Estimates from a network trained on simulations for possibly hypothetical materials

compound & theory & interface energy [J/m²] \\
\hline
NbB$_{2}$/3C-SiC(110) interface & ML-DFT (r2SCAN) & 2.43 \\
Ir/AlN(10$\bar{1}$0) interface & ML-DFT (r2SCAN) & 3.04 \\
Mg2La on diamond(001) & ML-DFT (r2SCAN) & 3.08 \\
Pd$_{2}$Si/β-Ga$_{2}$O$_{3}$(100) interface & ML-DFT (r2SCAN) & 0.83 \\
Nb$_{6}$C$_{5}$/Ge(110) interface & ML-DFT (r2SCAN) & 1.10 \\
Ba/GaSb(001) interface & ML-DFT (r2SCAN) & -2.86 \\
Ca$_{2}$N/InP(110) interface & ML-DFT (r2SCAN) & -0.63 \\
CoGa/GaN(0001) interface & ML-DFT (r2SCAN) & 1.36 \\
InBi/F-terminated diamond(110) interface & ML-DFT (r2SCAN) & -4.34 \\
Mg/CdSe(0001) interface & ML-DFT (r2SCAN) & -1.32 \\
LaNi$_{3}$/InGaP$_{2}$(001) interface & ML-DFT (r2SCAN) & -1.59 \\
Pt$_{2}$Ge/Si(111) interface & ML-DFT (r2SCAN) & -0.70 \\
Ru$_{2}$P/InAlP$_{2}$(110) interface & ML-DFT (r2SCAN) & 0.70 \\
V$_{3}$Ge/GaSb(110) interface & ML-DFT (r2SCAN) & 1.08 \\
Rh$_{2}$Ge/CdS(0001) interface & ML-DFT (r2SCAN) & 0.98 \\
PtSi/InGaP$_{2}$(001) interface & ML-DFT (r2SCAN) & 0.70 \\
LaPt$_{2}$/InGaAs$_{2}$(001) interface & ML-DFT (r2SCAN) & 0.08 \\
TiGa3 on AlGaAs2(001) & ML-DFT (r2SCAN) & 0.97 \\
CoGa3 on InAlAs2(110) & ML-DFT (r2SCAN) & 0.86 \\
La2Ni3 on Si(001), with segregated Sb & ML-DFT (r2SCAN) & -1.13 \\
Ti$_{3}$AlC$_{2}$/Ga$_{2}$AsSb(110) interface & ML-DFT (r2SCAN) & -0.66 \\
Nb3Au2 on Ga2AsSb(110) & ML-DFT (r2SCAN) & 0.57 \\
Hf$_{3}$Si$_{2}$/AlAs(110) interface & ML-DFT (r2SCAN) & 1.05 \\
PdIn on ZnO(000-1) & ML-DFT (r2SCAN) & 1.12 \\